# Neural-network predictions for real and hypothetical materials

ML-r2SCAN meta-GGA predicts that a (100) slab of GaAuMg (Pnma, orthorhombic) has an E_vac − EF of 3.54 eV.
an ML model of a learned potential predicts that melt-quenched amorphous S38Si28Ge22Ga12 has a volumetric mass density of 3.21 g/cm³.
ML-r²SCAN+rVV10 gives RuCl2F2 (P-1, triclinic) an electron effective mass m* of 10.0 m_0.
ML-r²SCAN with HSE06 band edges gives a substitutional La impurity at the Ca site (La_Ca) in Ca2Ge (Pnma, orthorhombic) (remark: further charges may be stable) an ε(0/+) − Ev of 0.70 eV.
ML-r2SCAN meta-GGA predicts that Pd2NiCo3V10Y8 (R-3m, rhombohedral) has a G of 37.3 GPa.
ML-r2SCAN meta-GGA predicts that the (113) surface of MgAg2Co2 (Pnma) has a surface formation energy of 1.16 J m-2.
an ML model of a dielectric-dependent hybrid+SOC gives LaAl0.25Y0.75O3/YLuO3 on LaSc0.25In0.75O3(001) (remark: this method failed a lab check) a valence band offset (LaAl0.25Y0.75O3 relative to YLuO3) of -0.27 eV.
ML-r2SCAN meta-GGA gives ScAlIn2S6 (C2/c, monoclinic) an electron effective mass m* of 0.89 m_0.
ML-r2SCAN meta-GGA gives Gd6Ge3Te6W5O48 (P-1) a total (electronic + ionic) dielectric constant of 12.3.
ML-r2SCAN meta-GGA gives a pair of Ir_La and La_Ir antisite defects in La3Ir (Im-3, cubic) (charge: 0) a defect formation energy E_form of a closely spaced antisite pair of 4.59 eV.
ML-r²SCAN+rVV10 predicts that melt-quenched amorphous Ge56Zr20In13S11 (remark: a learned potential made the glass) has an elastic modulus (E) of 75 GPa.
ML-r2SCAN meta-GGA gives a (100) slab of AlFe6Ge (Pmmn, orthorhombic) an E_vac − EF of 4.69 eV.
ML-r²SCAN+rVV10 predicts that a (001) slab of C6H18MnN4Se3Ru (P-1, triclinic) (from the bulk band edges) has an ionization potential of 3.77 eV.
ML-r²SCAN+rVV10 predicts that I41/amd Sn(110) on R-3m RbSmS2(0001), fit 2 (remark: this method failed a lab check) has a work of interfacial separation of 0.30 J m-2.
ML-r2SCAN meta-GGA predicts that Nb3Lu deposited on a-HfO2 (remark: a learned potential made the glass; this method failed a lab check) has a WF_eff of 3.43 eV.
ML-RPBE gives a (11-1) slab of Mo2O5 (C2/c, monoclinic) an oxygen adsorption energy calculated with the RPBE functional of 0.06 eV.